# Approximate values from a learned model (not first-principles results)

Ti(0001) coating on orthorhombic perovskite-type CaTiO3(001) by ML-r²SCAN+rVV10 (remark: this method failed a lab check) → ideal work of separation 2.82 J m-2
CdTe/Al0.1875In0.8125As heterojunction, coherently strained to (110)-oriented InSb by ML-HSE06+SOC (remark: this method failed a lab check) → valence band offset (first layer relative to the second layer) -0.36 eV
DyCl3(010) covered by tetragonal PbTiO3(100) by ML-r²SCAN+rVV10 with HSE06 band edges (remark: 4f levels left out) → valence band offset (film relative to the substrate) 2.79 eV
SrAgMg5 [P4/mmm, tetragonal] by ML-r2SCAN → resistivity ρ at 300 K 11.8 μΩ-cm
Ba0.5Pb0.5Sn0.75Ti0.25O3/LaScO3 on La0.5Y0.5ScO3(001) by an ML model of a dielectric-dependent hybrid+SOC (remark: this method failed a lab check) → conduction band offset (second layer relative to the first layer) 2.01 eV
Al(As) alloy at 650 K by ML-r2SCAN → free energy of grain boundary segregation -0.48 eV
LaLuO3/YInO3 heterojunction, coherently strained to (001)-oriented Ba0.5Pb0.5SnO3 by an ML model of a dielectric-dependent hybrid+SOC (remark: this method failed a lab check) → valence band offset (first layer relative to the second layer) 0.22 eV
film of PdSn4 on InGaAs2(001) by ML-r²SCAN with HSE06 band edges (remark: this method failed a lab check) → Ec − EF at the interface -0.02 eV
Ca4Pd3Cu [Pmm2, orthorhombic] by ML-r2SCAN → G 23.2 GPa
HgBi2Se4 [Pnma, orthorhombic], (0 1 0) surface, from the bulk band edges by ML-r2SCAN → ionization potential (IP) 5.56 eV
La12Ni6O25 [C222, orthorhombic] by ML-r²SCAN+U → ΔHf -2.97 eV atom⁻¹
YBi2SbO8 [Cmmm] by ML-HSE06 → estimated E_gap 0.00 eV
film of Al(111) on Tl(0001) by ML-r²SCAN+rVV10 (remark: this method failed a lab check) → ideal work of separation 1.09 J m-2
Cu4CdSi2Se6 [Cc, monoclinic] by ML-r2SCAN → CBM effective mass 0.140 m_0
CuZn(110) on NbO(110) (niobium monoxide structure) by ML-r²SCAN+rVV10 (remark: this method failed a lab check) → ideal work of separation 2.56 J m-2
BiAl3O6 [Cm] by ML-DD-r²SCANH → estimated E_gap 5.04 eV
Nb2CuAl2 [Immm, orthorhombic], (1 3 0) surface by ML-r2SCAN → surface formation energy 2.34 J m-2
HfO2–crystalline Zr3WN4 interface by ML-r2SCAN (remark: a learned potential made the glass) → unrelaxed Wad 1.77 J m-2
Sr4U3SiAg4S16 [Imma] by ML-r²SCAN+rVV10 → estimated E_gap 0.17 eV
amorphous As38Ge18In44 by ML-r²SCAN with HSE06's shift (remark: a learned potential made the glass; this method failed a lab check) → estimated Tauc optical gap 0.54 eV
Cu3Au(111) coating on rock salt-type NbC(001) by ML-r²SCAN+rVV10 (remark: this method failed a lab check) → ideal work of separation 2.16 J m-2
R-3m Bi(0001) on Fm-3m KBr(100), fit 2 by ML-r²SCAN+rVV10 with HSE06 band edges (remark: this method failed a lab check) → Ec − EF at the interface 2.78 eV
Na3OsO4(OH)2 [P21/m, monoclinic] by ML-r²SCAN and HSE06 → clamped-ion dielectric permittivity ε(∞) 3.02
cadmium selenogallate [C2/c, monoclinic] by ML-r2SCAN → clamped-ion permittivity ε∞ computed with the r2SCAN functional 7.04
Bi2Mg16O19 [Aem2, orthorhombic] by ML-r²SCAN+U → B0 137 GPa
amorphous W60B26Si14 by ML-r2SCAN (remark: a learned potential made the glass; the modulus is about 15% above a fully relaxed glass's) → Young's modulus E 267 GPa
amorphous Y55Zr27Ti18 by ML-r2SCAN (remark: a learned potential made the glass) → formation energy per atom 0.21 eV atom⁻¹
film of ScB12 on BeTe(001) by ML-r2SCAN → interface energy E_int 1.51 J m-2
Sr2NI(10-14) covered by CeO2(111), lattice match 2 by ML-r²SCAN+rVV10 with HSE06 band edges → valence band offset (film relative to the substrate) -2.28 eV
amorphous Cu85Ta15 oxide by ML-r²SCAN with HSE06's shift (remark: a learned potential made the glass; this method failed a lab check) → estimated Tauc optical gap 3.55 eV
FeAsS [P21/c], P on S's site by ML-r²SCAN with HSE06 band edges (remark: further charges may be stable) → E(+/0) - E_VBM 0.40 eV
SrSn5Se6 [C2/m, monoclinic], Li at the Sr position by ML-DD-RSH-CAM (remark: further charges may be stable) → E(+/0) - E_VBM 0.01 eV